Rough figures, taken from calculations and perturbed at random

MgO (Fm-3m), Sc occupying one Mg site with an extra H atom between lattice sites as its nearest neighbour
functional: approximate HSE06
remark: at or just beyond a band edge in HSE06
thermodynamic charge transition level (0/-1) from the valence band: 7.3 eV

β-Ga2O3 (C2/m), nearest-neighbour configuration of Sn occupying one Ga site and substitutional Hf on the Ga site
functional: approximate HSE06
binding energy at E_F = mid-gap: -0.66 eV

hafnon, HfSiO4, nearest-neighbor pair of a H atom at an interstitial site and a vacant O site
functional: approximate HSE06
remark: the atom fills the vacancy
transition level above valence band (+3/+1): 2.58 eV

hexagonal GaN, Mn occupying one Ga site and one In atom in place of a host Ga atom on neighbouring sites
functional: approximate HSE06
fixed-charge binding energy for In_Ga(0) + Mn_Ga(+2) → In_Ga–Mn_Ga(+2): 0.41 eV

monoclinic ZrO2, V_O defect and C at a site normally held by O side by side
functional: approximate HSE06
binding energy (positive if they attract) (C_O(-2) + v_O(0) → C_O–v_O(-2)): 0.41 eV

4H-SiC (P63mc), complex of a Cl_C substitution and a C atom at an interstitial site
functional: approximate HSE06
remark: Cl_C–C_i(-1) has rearranged away from the named sites
binding energy when E_F lies at the conduction band's bottom: 2.78 eV

α-quartz SiO2 (P3221), Sn on Si's site next to interstitial Li
functional: approximate HSE06
binding energy with the Fermi level at the valence band's top: -0.34 eV

cubic InP (F-43m), nearest-neighbor pair of Zn on the In site and C on the P site
functional: approximate HSE06
E(-1/-2) − E_VBM: -0.24 eV

baddeleyite-type HfO2, nearest-neighbour configuration of one Zr atom in place of a host Hf atom and Ta on the Hf sublattice
functional: approximate HSE06
binding energy (Fermi level at the host's own trapped hole's level): -0.02 eV

α-Al2O3, nearest-neighbour pair of substitutional Si on the Al site and substitutional La on the Al site
functional: approximate HSE06
binding energy of the complex formed via La_Al(+2) + Si_Al(+1) → La_Al–Si_Al(+3): -0.51 eV

ZnTe (F-43m), Se_Te–V_Te pair, q = 0, zinc-blende
functional: approximate r2SCAN
kinetic barrier to long-range diffusion (in all three dimensions): 1.94 eV

ZnO (P63mc), Ar migration by the interstitial mechanism, wurtzite, charge 0
functional: approximate r2SCAN
migration enthalpy (within the (0 0 1) plane): 0.88 eV